Learned estimates of DFT results for real and hypothetical materials (not calculations):

With ML-r2SCAN+rVV10, we obtain for YTaO4 (P2/c, monoclinic) a conduction-band effective mass of 1.8 m0.

Calculations on monolayer GaTe on Sn(100) with ML-r2SCAN+rVV10 yield a rigid work of separation of 0.3 J/m2.

With ML-r²SCAN, we obtain for a neutral Zn vacancy in ZnPtO3 (Cmcm, orthorhombic) (Zn-rich) a defect formation enthalpy ΔHf of 4.3 eV.

Calculations on Ta2Fe3Cu3 (Pmmm, orthorhombic) with ML-r²SCAN yield a formation energy per atom of 0.1 eV/atom.

Calculations on As2Te2S (P2_1/m, monoclinic) (at 300 K) with ML-r2SCAN+rVV10 yield a lattice contribution to thermal conductivity in the isotopically pure limit of 1.0 W/m·K.

With ML-r2SCAN+rVV10, we obtain for Li (110) bonded to NbC (001) (rock salt structure) (remark: this method failed a lab check) an ideal work of separation of 1.8 J/m2.

With ML-r2SCAN with HSE06 band edges, we obtain for ZrZn2 on 6H-SiC(0001) (remark: this method failed a lab check) an electron barrier height of 0.7 eV.

With ML-r2SCAN+rVV10, we obtain for Cs2LiScBr6 (R-3m, rhombohedral) a hole effective mass mp* of 1.8 m0.

With ML-r²SCAN, we obtain for amorphous Mg0.41Si0.31Al0.21Ti0.07O0.743N0.495 (remark: a learned potential made the glass) a ΔEf of -2.2 eV/atom.

With ML-HSE, we obtain for the BaCoMnF7 (201) surface (Pmmn, orthorhombic) (from the bulk band edges) a valence band maximum below the vacuum level of 7.3 eV.

With ML-r2SCAN on a learned potential's paths, we obtain for Y diffusing interstitially in LaY2Mg (P4mm, tetragonal) (path: the easiest) an E_mig of 0.3 eV.

Calculations on Pb (001) bonded to KTaO3 (110) (cubic perovskite structure) with ML-r2SCAN+rVV10 with HSE06 band edges yield an electron barrier height of -0.5 eV.